Machine-learning estimates for real and hypothetical materials (not first-principles results):

Within ML-DFT-HSE06, ordered Zr2AgTe0.5Se3.5 (Fmmm) is found to have an estimated bandgap energy of 0.00 eV. Within ML-DFT-r2SCAN, Sr2OTe (P4/nmm) is found to have a static εr of 12.6. Within ML-r²SCAN+rVV10 with HSE06 band edges, monolayer MoSe2 on a HfN(100) electrode (remark: this method failed a lab check) is found to have a Schottky barrier to the conduction band of 0.45 eV. SrLaYO4 (Pca21) was studied in ML-DFT-r2SCAN, where its ε∞ (r2SCAN) equals 3.96. Within ML-DFT-r2SCAN, the a-SiO2/a-HfO2 heterostructure with a ternary oxide interlayer of 50 cation% Ag and 50 cation% Nd (remark: a learned potential made the glass; this method failed a lab check; the HfO2 is largely crystalline) is found to have a threshold voltage shift of -0.855 V. TiF (P-62m) was studied in ML-DFT-r2SCAN, where its bulk modulus K equals 80 GPa. Sb2TeS2 (100) (Pnma) was studied in ML-r²SCAN+D4, where its specific surface energy equals 0.17 J m⁻². Na3Hf3Cr2CoSe12 (Imma) was studied in ML-DFT-r2SCAN (remark: without LO-TO splitting), where its highest phonon wavenumber at q = 0 (without LO–TO splitting) equals 275 cm^-1. Within ML-DFT-r2SCAN, SmCo2RuB2 (Cmmm) is found to have a shear modulus G of 119 GPa. Zr incorporated on the Nb sublattice (ZrNb) in Sr4Nb2O9 (P63/m) was studied in ML-r²SCAN with HSE06 band edges (remark: further charges may be stable), where its donor level (+/0) above Ev equals 1.05 eV. Within ML-DFT-HSE06, Mg2FeUSe6 (P1) is found to have an estimated bandgap energy of 1.23 eV. amorphous Ca49Al31Si20 oxide was studied in ML-r²SCAN with HSE06's shift (remark: a learned potential made the glass; this method failed a lab check), where its estimated optical band gap (Tauc) equals 5.66 eV. ZnO(0001) contacted by Nb4N5 was studied in ML-DFT-r2SCAN, where its specific interfacial energy equals -0.91 J m⁻². Within ML-r²SCAN+rVV10, monolayer PtSe2 on a Ru(10-10) electrode is found to have an ideal work of separation (unrelaxed) of 2.58 J m⁻². Within ML-DFT-r2SCAN, SrLa2NiTe5 (Pnma) is found to have a bulk modulus K of 42.5 GPa. the Pd2Si(11−21)–K(110) interface was studied in ML-r²SCAN+rVV10 (remark: this method failed a lab check), where its work of separation equals 1.28 J m⁻². YGaO3/LaGaO3 (substrate: KTaO3(001)) was studied in an ML model of a dielectric-dependent hybrid + SOC (remark: this method failed a lab check), where its conduction band discontinuity ΔEc (positive if higher in LaGaO3) equals 0.02 eV. β-(InxGa1−x)2O3 (x = 0.125)/β-Al0.25In0.25Ga1.5O3 (substrate: β-In0.5Ga1.5O3(001)) was studied in an ML model of a dielectric-dependent hybrid + SOC (remark: this method failed a lab check), where its valence band discontinuity ΔEv (positive if higher in β-In0.25Ga1.75O3) equals -0.02 eV. Within ML-DFT-r2SCAN, Bi as a dilute alloying solute in Sr (P63/mmc) is found to have a solution energy relative to the elemental solute of -2.02 eV. Within ML-r²SCAN+rVV10, a LaCuOS(101)/ScTaO4(010) stack (remark: this method failed a lab check) is found to have a work of separation of 1.08 J m⁻². Sc2Ti5B8C3 (P-3m1) was studied in ML-r²SCAN+rVV10, where its heat of formation equals -1.03 eV per atom. a Ta3B2(110)/InAs(100) stack was studied in ML-r²SCAN+rVV10 (remark: this method failed a lab check), where its work of separation equals 3.34 J m⁻². amorphous Ta0.56Si0.44O0.912N0.912 was studied in ML-r²SCAN+rVV10 (remark: a learned potential made the glass), where its mass density (ρ) equals 6.63 g/cm^3. RbSr2SnO4F (I4/mcm) was studied in ML-DFT-r2SCAN, where its high-frequency dielectric constant ε∞ equals 3.15.